Estimates, from a fitted model

compound | ML-estimated bulk modulus [GPa]
RbNaO: 35.5
Mn0.9Ge0.1: 106
NiSiB₂O₆: 177
Mg₃Sb₀.₉₉₅Bi₀.₇₉₆Cr₀.₁₉₉Te₀.₀₁: 46.0
Au₀.₈₈Na₀.₁₂N₀.₆₇: 80
Ti₄.₇₇₂₈Nb₀.₂₅₁₂Si₂.₄₄Al₀.₅₃₆: 137
Pr₂.₂₅Y₀.₇₅ReO₈: 136
Fe₀.₈₈Ni₀.₁₂: 146